{"compound": "sodium lanthanum bismuth telluride (Na2LaBiTe4)", "space_group": "P2/m", "method": "ML-r2SCAN and r2SCAN+rVV10", "electronic permittivity": 8.7}
{"compound": "potassium silver tin bromide (KAgSn2Br6)", "space_group": "P1", "method": "ML-r2SCAN and r2SCAN+rVV10", "electronic permittivity": 4.30}
{"compound": "barium calcium gallium oxide (BaCaGa4O8)", "space_group": "Imm2", "method": "ML-HSE06", "electronic permittivity": 3.17}
{"compound": "I1 O4 P1 Sr2", "space_group": "P2_1/c", "method": "ML-r2SCAN", "electronic permittivity": 3.00}
{"compound": "yttrium nickel oxide (YNiO3)", "space_group": "R-3", "method": "ML-r2SCANh", "electronic permittivity": 6.87}
{"compound": "niobium nickel sulfide (Nb2Ni3S8)", "space_group": "Pbam", "method": "ML-r2SCAN", "electronic permittivity": 14.2}
{"compound": "Ca1 N7 Si4 Yb1", "space_group": "Pbca", "method": "ML-HSE06", "electronic permittivity": 4.42}
{"compound": "gadolinium scandium gallium oxide (Gd24ScGa7O48)", "space_group": "Cm", "method": "ML-r2SCAN", "electronic permittivity by r2SCAN": 3.98}
{"compound": "RuSeS", "space_group": "P213", "method": "ML-r2SCAN", "electronic permittivity by r2SCAN": 15.2}
{"compound": "GeTa4O12", "space_group": "I-4", "method": "ML-r2SCAN", "electronic permittivity": 4.71}
{"compound": "molybdenum chloride (MoCl4)", "space_group": "P-31m", "method": "ML-r2SCAN+U+rVV10 and PBEsol+U", "electronic permittivity": 4.54}
{"compound": "AlSi2P", "space_group": "I-42d", "method": "ML-r2SCAN+U and HSE06", "electronic permittivity": 9.4}